These calculated values have been blurred a little, so none is exact.

Entry for InAs0.25Sb0.75/In0.875Al0.125As0.375Sb0.625 on InAs0.25Sb0.75(001) (remark: a layer has next to no gap): approximate HSE06 + SOC band offset CBM(In<sub>0.875</sub>Al<sub>0.125</sub>As<sub>0.375</sub>Sb<sub>0.625</sub>) − CBM(InAs<sub>0.25</sub>Sb<sub>0.75</sub>) = 0.19 eV.
The short answer is that the approximate dielectric-dependent hybrid + SOC band offset CBM(KNbO<sub>3</sub>) − CBM(LaGa<sub>0.75</sub>In<sub>0.25</sub>O<sub>3</sub>) for LaGa<sub>0.75</sub>In<sub>0.25</sub>O<sub>3</sub>/KNbO<sub>3</sub>, (001) orientation, at the in-plane lattice constant of SrTiO<sub>3</sub> (remark: this method failed a lab check: barrier for electrons) is -2.76 eV.
Checked the approximate HSE06 + SOC band offset CBM(In<sub>0.25</sub>Ga<sub>0.75</sub>P) − CBM(Al<sub>0.1875</sub>Ga<sub>0.8125</sub>P) for Al0.1875Ga0.8125P/In0.25Ga0.75P on GaP(001) and got -0.1 eV.
With the approximate HSE06 + SOC functional, the band offset CBM(Al<sub>0.125</sub>Ga<sub>0.875</sub>Sb) − CBM(InAs<sub>0.9375</sub>Sb<sub>0.0625</sub>) for InAs<sub>0.9375</sub>Sb<sub>0.0625</sub>/Al<sub>0.125</sub>Ga<sub>0.875</sub>Sb, (001) orientation, at the in-plane lattice constant of InAs works out to 1.11 eV.
Question: For MgSe<sub>0.625</sub>Te<sub>0.375</sub>/CdSe, (001) orientation, at the in-plane lattice constant of GaSb, what is the band offset CBM(CdSe) − CBM(MgSe<sub>0.625</sub>Te<sub>0.375</sub>) in approximate HSE06 + SOC? Answer: -1.23 eV.
The approximate dielectric-dependent hybrid + SOC functional places the band offset CBM(SrZr<sub>0.25</sub>Ti<sub>0.75</sub>O<sub>3</sub>) − CBM(KNbO<sub>3</sub>) for KNbO<sub>3</sub>/SrZr<sub>0.25</sub>Ti<sub>0.75</sub>O<sub>3</sub>, (001) orientation, at the in-plane lattice constant of KNbO<sub>3</sub> (remark: this method failed a lab check: barrier for electrons) at 0.62 eV.
If approximate HSE06 + SOC is used for Al0.75Ga0.25As/AlAs on GaAs(001), the resulting band offset CBM(AlAs) − CBM(Al<sub>0.75</sub>Ga<sub>0.25</sub>As) is about -0.02 eV.
Based on approximate HSE06 + SOC, the band offset CBM(In<sub>0.3125</sub>Ga<sub>0.6875</sub>P) − CBM(GaAs<sub>0.8125</sub>P<sub>0.1875</sub>) for GaAs0.8125P0.1875/In0.3125Ga0.6875P on AlAs0.1875P0.8125(001) is estimated at about 0.19 eV.
Question: For In0.8125Ga0.1875P/In0.75Al0.25As0.0625P0.9375 on InP(110), what is the band offset CBM(In<sub>0.75</sub>Al<sub>0.25</sub>As<sub>0.0625</sub>P<sub>0.9375</sub>) − CBM(In<sub>0.8125</sub>Ga<sub>0.1875</sub>P) in approximate HSE06 + SOC? Answer: 0.2 eV.
This section concerns InAs<sub>0.1875</sub>Sb<sub>0.8125</sub>/InAs<sub>0.3125</sub>Sb<sub>0.6875</sub>, (001) orientation, at the in-plane lattice constant of In<sub>0.8125</sub>Al<sub>0.1875</sub>Sb (remark: a layer has next to no gap), whose band offset CBM(InAs<sub>0.3125</sub>Sb<sub>0.6875</sub>) − CBM(InAs<sub>0.1875</sub>Sb<sub>0.8125</sub>) in approximate HSE06 + SOC is about -0.25 eV.
With exchange and correlation described by approximate HSE06 + SOC, the band offset CBM(In<sub>0.3125</sub>Ga<sub>0.6875</sub>As<sub>0.1875</sub>P<sub>0.8125</sub>) − CBM(In<sub>0.6875</sub>Ga<sub>0.3125</sub>P) for In<sub>0.6875</sub>Ga<sub>0.3125</sub>P/In<sub>0.3125</sub>Ga<sub>0.6875</sub>As<sub>0.1875</sub>P<sub>0.8125</sub>, (001) orientation, at the in-plane lattice constant of GaAs is 0.31 eV.
Checked the approximate dielectric-dependent hybrid + SOC band offset CBM(β-Ga<sub>2</sub>O<sub>3</sub>) − CBM(β-Al<sub>0.25</sub>Ga<sub>1.75</sub>O<sub>3</sub>) for β-Al<sub>0.25</sub>Ga<sub>1.75</sub>O<sub>3</sub>/β-Ga<sub>2</sub>O<sub>3</sub>, (001) orientation, at the in-plane lattice constant of β-AlGaO<sub>3</sub> and got about -0.31 eV.
The approximate HSE06 + SOC functional places the band offset CBM(ZnSe<sub>0.8125</sub>Te<sub>0.1875</sub>) − CBM(MgS<sub>0.875</sub>Te<sub>0.125</sub>) for MgS<sub>0.875</sub>Te<sub>0.125</sub>/ZnSe<sub>0.8125</sub>Te<sub>0.1875</sub>, (001) orientation, at the in-plane lattice constant of GaAs at -0.34 eV.
The band offset CBM(Al<sub>0.375</sub>Ga<sub>0.625</sub>N) − CBM(In<sub>0.3125</sub>Al<sub>0.6875</sub>N) that approximate HSE06 + SOC assigns to In<sub>0.3125</sub>Al<sub>0.6875</sub>N/Al<sub>0.375</sub>Ga<sub>0.625</sub>N, (0001) orientation, at the in-plane lattice constant of GaN is 0.6 eV.
